Estimates, from a fitted model

ML-estimated band gap [electron volts]:
K₂Ca(TeO₃)₂ is 4.11
NaMgP₀.₇₅As₀.₂₅ is 1.67
Gd0.12Fe1.88O3 is 2.11
KMgPO₄ is 7.43
NaSi₃P₃ is 2.22
Rb₂VAgBi₂Se₇ is 0.67
Hg₃PSe₄Br (P6₃mc) is 2.26
Cs₂AgTiF₆ is 3.34
SrTi4Ni3O12 is 2.23
Cs2SnI5.77Cl0.23 is 1.30
LiScSe₂O₆ (Pnma) is 5.59
BaS₀.₀₇Se₀.₉₃ is 3.36
Nd₂ScV₂BO₁₁ is 3.24
HgP4 is 0.81
Ga₀.₉₆In₀.₀₄N (P6₃mc) is 3.13
Y₄InSbS₉ is 1.96
Cu₀.₀₅Ag₀.₉₅I is 2.73
Hf₂CdS₅ is 1.94
Cu₀.₅Ge₀.₆As₀.₄Pb₁.₇₅S₄ is 1.44
K₂SrTa₂O₆.₈₅S₀.₁₅ is 3.63
K₄Si₃B₆O₁₇ (Cc) is 7.34
Rb₀.₉₇Hg₀.₀₃Cl is 7.08
Eu₂ZnGe₂Se₆O is 1.98
In₀.₆₃Te₂Ga₁.₃₇S is 1.53
CuSb₂F₁₂ is 3.78
CsYCdTe₃ is 1.82
Cd₀.₉₉Ga₀.₀₆Sb₀.₀₁S₀.₉₄ is 2.29
K₃La₀.₉₉Ce₀.₀₁V₂O₈ is 3.72
Cr₂LaRbSe₅ is 0.84
Ge0.02Sn0.98S is 1.13
Cu1.8Li0.2GeS3 (Cc) is 1.64
Ag₃PS₀.₁Se₃.₉ is 1.62